{"compound": "Zn4Mg7CaO12", "space_group": "P3m1", "system": "at 300 kelvin", "method": "ML-r2SCAN", "isotopically pure lattice thermal conductivity [W/(m·K)]": 10.8}
{"compound": "Al13Zr5Ge2", "space_group": "I4/m", "method": "ML-r2SCAN", "ΔE_f [eV per atom]": -0.49}